tetragonal AlInAs<sub>2</sub> (112) [zincblende (110)] deposited on orthorhombic AlTaO<sub>4</sub> (010) by ML-r2SCAN+rVV10 with HSE06 band edges → valence offset (film less substrate) 3.31 eV
orthorhombic MgB<sub>4</sub> (001) deposited on monoclinic TaON (111), lattice match 2 by ML-r2SCAN+rVV10 with HSE06 band edges → valence offset (film less substrate) 2.79 eV
rhombohedral CaSnF<sub>6</sub> (01-12) deposited on monoclinic Y<sub>2</sub>SiO<sub>5</sub> (10-1) by ML-r2SCAN+rVV10 with HSE06 band edges → valence offset (film less substrate) -3.23 eV
tetragonal TlInSe<sub>2</sub> (110) deposited on trigonal La<sub>2</sub>O<sub>3</sub> (01-11), lattice match 2 by ML-r2SCAN+rVV10 with HSE06 band edges → valence offset (film less substrate) 1.74 eV
hexagonal AlN (10-10) deposited on orthorhombic InS (100) by ML-r2SCAN+rVV10 with HSE06 band edges → valence offset (film less substrate) -0.61 eV
orthorhombic Sc<sub>2</sub>S<sub>3</sub> (001) deposited on Ruddlesden-Popper Ca<sub>3</sub>Ti<sub>2</sub>O<sub>7</sub> (110) by ML-r2SCAN+rVV10 with HSE06 band edges → valence offset (film less substrate) 1.93 eV
tetragonal Si<sub>3</sub>Ge (112) [diamond structure (110)] deposited on NaCl-type HoN (100) by ML-r2SCAN+rVV10 with HSE06 band edges (remark: 4f levels left out) → valence offset (film less substrate) 0.77 eV
orthorhombic CaSO<sub>4</sub> (001) deposited on hexagonal AcBr<sub>3</sub> (11-20) by ML-r2SCAN+rVV10 with HSE06 band edges → valence offset (film less substrate) -0.83 eV
trigonal SnS<sub>2</sub> (0001) deposited on rhombohedral Ca<sub>2</sub>AsI (0001) by ML-r2SCAN+rVV10 with HSE06 band edges → valence offset (film less substrate) -1.72 eV
cubic NaF (100) deposited on tetragonal Pb<sub>2</sub>ZrTiO<sub>6</sub> (110) [perovskite (100)] by ML-r2SCAN+rVV10 with HSE06 band edges → valence offset (film less substrate) -3.67 eV
monoclinic HfO<sub>2</sub> (11-1) deposited on hexagonal CuAlO<sub>2</sub> (10-10) by ML-r2SCAN+rVV10 with HSE06 band edges → valence offset (film less substrate) -1.79 eV
cubic RbAu (110) deposited on cubic InP (110) by ML-r2SCAN+rVV10 with HSE06 band edges → valence offset (film less substrate) 0.43 eV
cubic GaAs (110) deposited on orthorhombic SrSnO<sub>3</sub> (001) by ML-r2SCAN+rVV10 with HSE06 band edges → valence offset (film less substrate) 3.41 eV
monoclinic HgCdO<sub>2</sub> (100) deposited on monoclinic Pb<sub>2</sub>O<sub>3</sub> (100) by ML-r2SCAN+rVV10 with HSE06 band edges → valence offset (film less substrate) 0.03 eV
rhombohedral B (01-12) deposited on CdSiN<sub>2</sub> (100) (I-42d) by ML-r2SCAN+rVV10 with HSE06 band edges → valence offset (film less substrate) 1.96 eV
SiO<sub>2</sub> (001) (P4<sub>1</sub>2<sub>1</sub>2) deposited on tetragonal InGaSb<sub>2</sub> (112) [zincblende (110)] by ML-r2SCAN+rVV10 with HSE06 band edges → valence offset (film less substrate) -4.20 eV
Fm-3m SrCl2(111) on Fddd BaAu2P4(001) by ML-r2SCAN+rVV10 with HSE06 band edges → valence offset (film less substrate) -3.19 eV
cubic SiGe (110) deposited on tetragonal PbTiO<sub>3</sub> (100) by ML-r2SCAN+rVV10 with HSE06 band edges → valence offset (film less substrate) 2.18 eV
cubic RbBr (110) deposited on rhombohedral MgB<sub>9</sub>N (0001) by ML-r2SCAN+rVV10 with HSE06 band edges → valence offset (film less substrate) -2.57 eV
Fm-3m NaCl(100) on P21/m HfS3(001) by ML-r2SCAN+rVV10 with HSE06 band edges → valence offset (film less substrate) -0.98 eV
cubic NaCl (110) deposited on hexagonal AlN (11-20) by ML-r2SCAN+rVV10 with HSE06 band edges → valence offset (film less substrate) -2.07 eV
tetragonal HgCdTe<sub>2</sub> (112) [zincblende (110)] deposited on tetragonal KInTe<sub>2</sub> (211) by ML-r2SCAN+rVV10 with HSE06 band edges → valence offset (film less substrate) 0.43 eV
orthorhombic Ca<sub>2</sub>SnO<sub>4</sub> (010) deposited on orthorhombic TlF (001) by ML-r2SCAN+rVV10 with HSE06 band edges → valence offset (film less substrate) -0.60 eV
tetragonal BiOCl (001) deposited on tetragonal BaS<sub>3</sub> (100), lattice match 2 by ML-r2SCAN+rVV10 with HSE06 band edges → valence offset (film less substrate) -2.39 eV